Estimates, from a fitted model

Columns: ML-estimated formation enthalpy [eV/at.]; ML-estimated Debye characteristic temperature [kelvin]; ML-estimated volume per atom [Å³/atom]; ML-estimated bulk modulus [GPa]; ML-estimated melting point T_m [K]
CsSeTl | -0.85, 107, 38.1, 15, 851
Mg₀.₉₄Bi₀.₀₆Pd₁.₂₅Sb | -0.65, 262, 19.63, 90, 1305
Ba₅CrO₈ | -2.81, 275, 18.27, 68, 1656
ClEu3O4 | -3.31, 315, 16.18, 110, 2035
Pm-3m Ni2PdAl | -0.48, 390, 12.43, 170, 1531
TePt₅ | -0.07, 180, 16.35, 220, 1437
Nd₄Nb₂GeO₁₃ | -3.30, 431, 13.09, 140, 1972
SrBr₂(H₂O)₂ | -1.55, 239, 15.21, 26, 641
Be₄Hg₂N | -0.16, 301, 12.08, 100, 1138
WNb2 | -0.03, 307, 17.21, 220, 2723
HfAu₀.₁₉Al₁.₈₁ | -0.50, 373, 17.68, 130, 1818
AlNd₃PtSe₇ | -1.63, 231, 24.3, 62, 1535
Cd(NaO)₂ | -1.45, 381, 13.96, 66, 1266
CaSmH₅ | -0.63, 441, 11.02, 57, 1220
Ba₂Mg₅ZrNi₄O₁₃ | -2.56, 516, 11.65, 130, 2069
Ti₅Si₀.₅₈B₂.₄₂ | -0.69, 665, 12.92, 170, 2240
GeHg | 0.08, 131, 22.4, 46, 458
Hf3Fe3HgCl20 | -1.60, 175, 25.6, 16, 759
Zr₆Sn₅ | -0.75, 319, 22.0, 110, 2121
Rb₁₄Cd₅I₁₈Cl₆ | -1.55, 112, 41.0, 12, 742
Na3Bi2F9 | -2.66, 299, 13.96, 48, 906
NiS₁.₀₉Se₀.₉₁ | -0.39, 350, 16.54, 80, 1086
orthorhombic Sr₅Ir₄ (Pnma) | -0.19, 180, 27.1, 59, 1258
Bi₄Se₅ | -0.30, 162, 29.4, 43, 961